A fitted model's guesses for materials that may not exist (not simulated directly)

With ML-HSE06+SOC, we obtain for Si0.5625Ge0.4375/Si0.71875Ge0.28125 on Si0.53125Ge0.46875(001) (remark: this method failed a lab check) a hole barrier from the first layer into the second of 0.1 eV.
With ML-HSE06+SOC, we obtain for Zn0.375Cd0.625Se/In0.25Ga0.75As0.8125Sb0.1875 on GaAs(001) (remark: this method failed a lab check) a hole barrier from the first layer into the second of -1.1 eV.
Calculations on the interface of InAs₀.₃₁₂₅P₀.₆₈₇₅ with GaAs₀.₉₃₇₅P₀.₀₆₂₅ (substrate: Cd₀.₁₂₅Mg₀.₈₇₅Se(110)) with ML-HSE06+SOC (remark: this method failed a lab check) yield a hole barrier from the first layer into the second of -0.4 eV.
With ML-HSE06+SOC, we obtain for In0.25Ga0.75As/In0.25Al0.0625Ga0.6875P on GaAs(001) (remark: this method failed a lab check) a hole barrier from the first layer into the second of 0.5 eV.
Calculations on the interface of AlAs₀.₂₅Sb₀.₇₅ with In₀.₃₁₂₅Ga₀.₆₈₇₅Sb (substrate: GaSb(001)) with ML-HSE06+SOC (remark: this method failed a lab check) yield a hole barrier from the first layer into the second of -0.6 eV.
Calculations on the interface of Al₀.₈₁₂₅Ga₀.₁₈₇₅Sb with Zn₀.₆₂₅Cd₀.₃₇₅S₀.₁₂₅Se₀.₈₇₅ (substrate: GaSb(110)) with ML-HSE06+SOC (remark: this method failed a lab check) yield a hole barrier from the first layer into the second of 1.2 eV.
With ML-HSE06+SOC, we obtain for the interface of Al₀.₈₇₅Ga₀.₁₂₅As₀.₉₃₇₅P₀.₀₆₂₅ with In₀.₁₂₅Ga₀.₈₇₅As₀.₈₇₅P₀.₁₂₅ (substrate: GaAs(001)) (remark: this method failed a lab check) a hole barrier from the first layer into the second of -0.5 eV.
Calculations on the interface of Hg₀.₀₆₂₅Mg₀.₉₃₇₅Se with Hg₀.₄₃₇₅Mg₀.₅₆₂₅Se (substrate: InAs₀.₈₇₅Sb₀.₁₂₅(001)) with ML-HSE06+SOC (remark: this method failed a lab check) yield a hole barrier from the first layer into the second of -0.5 eV.